Surrogate-model predictions

Compound & Space group & Case & Functional & Remark & Result \\
\hline
zinc-blende InP & F-43m & Ga on P's site next to Se on P's site & surrogate HSE06 & shallow levels aren't counted & transition level below conduction band (+2/+1) 1.09 eV \\
zircon-type HfSiO$_4$ & - & Mo$_\text{Si}$-Al$_\text{Si}$ complex & ML-HSE06 & shallow levels aren't counted & transition level below conduction band (-2/-3) 0.36 eV \\